La5Au2As [I4/mcm] | ML-r2SCAN meta-GGA | formation energy with spin-orbit coupling: -0.88 eV/atom
Sr-Ti-Ga compound Sr5TiGa3 [C2/m, monoclinic] | ML-r2SCAN meta-GGA | mean interband ε2 from 800 to 2500 nm: 25.4
Sc-Al compound Sc8Al [I4/mmm, tetragonal] | ML-r2SCAN meta-GGA | reflectance (650 nm): 56.8 %
Y-Ru-Al compound Y2Ru3Al [R-3m, rhombohedral] | ML-r2SCAN meta-GGA | states at Fermi level with spin-orbit coupling: 0.645 per eV per atom
La2CuBi4 [P-4m2] | ML-r2SCAN+rVV10 | elastic constant (C11): 111 GPa
TiNb3Ge2Rh2 [P4/mmm] | ML-r2SCAN meta-GGA | elastic constant (C13): 153 GPa
BaVSeO6 [P1, triclinic] | ML-r2SCAN shifted to the HSE06 gap | direct absorption at 589 nm: 0.0 per μm
Zr3NbRh2 [P4/mmm] | ML-r2SCAN meta-GGA | interband ε2 (1.25 eV): 39.7